* Hf5W4Ag (space group P4/mmm, #123): ML-DFT-r2SCAN spectral width of the indefinite-permittivity range 0.000 eV
* AgCu2AsTe4 (space group I-4): ML-r2SCAN+rVV10 μ_0M_s 0.013 T